Output of a DFT surrogate for materials that may not exist (not first-principles results):

Calculations on GaAsTeSe glass (atomic ratio Ga:As:Te:Se = 4:23:26:47) with an ML model of a learned potential yield a mass per unit volume of 4.75 g cm⁻³.
With ML-r²SCAN with HSE06 band edges, we obtain for S vacancy in Li2Cu2NpS4 (space group C2/m) (remark: further charges may be stable) a trap level Et − Ev (0/-1) of 1.46 eV.
With ML-r²SCAN with HSE06 band edges, we obtain for TiGa3 in contact with Si(111) (remark: this method failed a lab check) an electron injection barrier of 0.45 eV.
Calculations on Mg2GeS4 (space group Pnma) with ML-r²SCAN+rVV10 yield a formation enthalpy of -1.17 eV per atom.
With ML-r²SCAN+rVV10 with HSE06 band edges, we obtain for a Rh(100) contact to monolayer PbI2 (remark: this method failed a lab check) an electron injection barrier of 1.19 eV.
Calculations on GaGeS glass (atomic ratio Ga:Ge:S = 64:27:9) with ML-r²SCAN+D3 (remark: a learned potential made the glass) yield a predicted electronic band gap ignoring tail states of 1.55 eV.
With ML-r²SCAN+rVV10, we obtain for the (10-11) facet of K2YHI3Br (space group P63/mmc) a surface energy of 0.24 J m⁻².
Calculations on the (111) facet of vanadyl phosphate (VO(PO4)) (space group Cc) with ML-r2SCAN yield a surface energy of 0.80 J m⁻².
Calculations on an AlxGa1−xSb (x = 0.6875)/In0.125Ga0.875As0.1875Sb0.8125 heterostructure, pseudomorphic on AlAs0.0625Sb0.9375(001) with ML-HSE06 + spin-orbit coupling (remark: this method failed a lab check) yield a valence band offset ΔEv (positive if lower in In0.125Ga0.875As0.1875Sb0.8125) of -0.28 eV.
With ML-r²SCANh, we obtain for CeHf6O14 (space group Pmm2) a static dielectric constant of 35.7.
With ML-r2SCAN, we obtain for the (11-1) facet of Na2MnSe3 (space group C2/m) an IP of 4.75 eV.
Calculations on a GaAs1−xSbx (x = 0.375)/In0.25Al0.75As0.75Sb0.25 heterostructure, pseudomorphic on InP(001) with ML-HSE06 + spin-orbit coupling (remark: this method failed a lab check) yield a conduction band offset ΔEc (positive if lower in GaAs0.625Sb0.375) of 0.51 eV.